Values estimated by a neural network for materials that may not exist (not simulated directly):

amorphous lanthanum boron oxide (La$_{0.81}$B$_{0.19}$O$_{1.5}$) was studied in ML-r²SCAN+rVV10 (remark: a learned potential made the glass), where its ΔE$_f$ equals -3.55 eV/atom.
Within ML-r²SCAN+rVV10, a-Si-Al-O-N (cation ratio Si:Al = 55:45, N/(N+O) = 0.28) (remark: a learned potential made the glass) is found to have a ΔE$_f$ of -2.46 eV/atom.